Machine-learning estimates (not first-principles results).

[ML-DFT-r2SCAN] Sb3Pd7As4 (C2/m): ε_2^inter(2 eV) = 19.3
[ML-DFT-r2SCAN] Sc2Ir (I4/mmm): ε_2^inter(2 eV) = 15.2
[ML-DFT-r2SCAN] Th7Mg7ScMn9W2 (R-3m): ε_2^inter(2 eV) = 22.9
[ML-DFT-r2SCAN] Sc2MnC2 (C2/m): ε_2^inter(2 eV) = 13.7
[ML-DFT-r2SCAN] CaPd6Cd4 (P-6m2): ε_2^inter(2 eV) = 15.2
[ML-DFT-r2SCAN] Ca4Zn20AgIr7 (P-31m): ε_2^inter(2 eV) = 15.8
[ML-DFT-r2SCAN] Zr2GaSi (P21/m): ε_2^inter(2 eV) = 17.9
[ML-r2SCAN+rVV10] La2C (Fmm2): ε_2^inter(2 eV) = 15.1
[ML-DFT-r2SCAN] Y2Pd6As (C2/m): ε_2^inter(2 eV) = 15.9
[ML-DFT-r2SCAN] Sr2LaCu4Ag4Rh2Au8 (I4/mmm): ε_2^inter(2 eV) = 15.9
[ML-DFT-r2SCAN] Ti8CrGa2 (Pmn21): ε_2^inter(2 eV) = 23.4
[ML-DFT-r2SCAN] BaPt2Si2 (P-43m): ε_2^inter(2 eV) = 12.4
[ML-DFT-r2SCAN] CaRhTi5 (I-4m2): ε_2^inter(2 eV) = 19.8
[ML-DFT-r2SCAN] ReNi4Rh (Cmmm): ε_2^inter(2 eV) = 36.2
[ML-DFT-r2SCAN] Sc4PbSe (Cmcm): ε_2^inter(2 eV) = 14.9
[ML-DFT-r2SCAN] LaNiZn4 (P-6m2): ε_2^inter(2 eV) = 18.3